{"formula": "MgZn4S5", "sg": "P3m1", "case": "substitutional aluminum on the zinc site (Al_Zn)", "xc": "ML-HSE06", "remark": "further charges may be stable", "(+1/0) donor level below the conduction band [eV]": 0.05}
{"formula": "Ba2MgZn2", "sg": "C2221", "xc": "ML-r2SCAN", "ε2^inter(2 eV)": 10.1}
{"formula": "CaPd4Al", "sg": "Cmmm", "xc": "ML-r2SCAN", "stiffness coefficient c11 [GPa]": 180}
{"formula": "Ta2Sn3S", "sg": "P-6m2", "xc": "ML-r²SCAN+rVV10", "formation energy with SOC [eV atom⁻¹]": -0.29}